Surrogate-model predictions

- monoclinic zirconium(IV) oxide, complex of nitrogen in an interstitial position and an indium dopant on a zirconium site: ML-estimated HSE06 association energy (In_{Zr}[−] + N_{i}[+] ⇌ (In_{Zr}–N_{i})[0], > 0 is attractive) 0.54 eV
- β-Ga2O3 (space group C2/m), Te on O's site next to interstitial Ga: estimated HSE06 association energy (Te_{O}[0] + Ga_{i}[+] ⇌ (Te_{O}–Ga_{i})[+], > 0 is attractive) 0.47 eV
- wurtzite beryllium monoxide, ruthenium hopping between interstitial positions, q = +2: ML-estimated r2SCAN migration barrier 2.34 eV
- red copper oxide (space group Pn-3m), complex of a molybdenum dopant on a copper site and a beryllium dopant on a copper site: ML-HSE06 (remark: shallow levels aren't counted) (0/+) donor level above the valence band 1.33 eV
- magnesium monoxide, complex of beryllium in an interstitial position and a carbon dopant on an oxygen site: ML-estimated HSE06 (remark: shallow levels aren't counted) (0/+) donor level above the valence band 3.02 eV
- gallium mononitride, complex of a titanium dopant on a gallium site and a lithium dopant on a gallium site: estimated HSE06 association energy (Fermi level at the valence band maximum, > 0 is attractive) 0.31 eV
- 3C-carborundum, complex of manganese in an interstitial position and a chlorine dopant on a carbon site: surrogate HSE06 association energy (Cl_{C}[3+] + Mn_{i}[+] ⇌ (Cl_{C}–Mn_{i})[4+], > 0 is attractive) -1.44 eV
- anatase titanium(IV) oxide (space group I41/amd), complex of cobalt in an interstitial position and an oxygen vacancy: ML-estimated HSE06 association energy (Fermi level at the conduction band minimum, > 0 is attractive) 0.01 eV
- α-quartz silicon(IV) oxide, complex of an oxygen vacancy and a scandium dopant on a silicon site: ML-HSE06 (remark: shallow levels aren't counted) (−/+) transition level above the valence band 4.2 eV
- cubic boron nitride, complex of a tungsten dopant on a boron site and an oxygen dopant on a nitrogen site: ML-predicted HSE06 association energy (O_{N}[−] + W_{B}[−] ⇌ (O_{N}–W_{B})[2−], > 0 is attractive) 3.11 eV
- orthorhombic yttrium(III) fluoride, iodine hopping between interstitial positions, q = +1: ML-predicted HSE06 migration barrier 0.89 eV
- wurtzite ZnO (space group P63mc), Te on O's site next to Ti on Zn's site: ML-HSE06 (remark: shallow levels aren't counted) (+/2+) double donor level above the valence band 2.25 eV
- elemental silicon, palladium-vacancy complex: ML-estimated HSE06 association energy (neutral defects, > 0 is attractive) 2.36 eV
- m-hafnium(IV) oxide, complex of a tungsten dopant on a hafnium site and a bromine dopant on an oxygen site: surrogate HSE06 association energy (Br_{O}[−] + W_{Hf}[3−] ⇌ (Br_{O}–W_{Hf})[4−], > 0 is attractive) 1.36 eV
- alpha-aluminum(III) oxide (space group R-3c), complex of manganese in an interstitial position and a magnesium dopant on an aluminum site: ML-predicted HSE06 (remark: shallow levels aren't counted) (2+/3+) triple donor level below the conduction band 6.94 eV
- aluminium nitride, complex of cobalt in an interstitial position and a manganese dopant on an aluminum site: ML-HSE06 (remark: shallow levels aren't counted) (2−/−) double acceptor level above the valence band 5.5 eV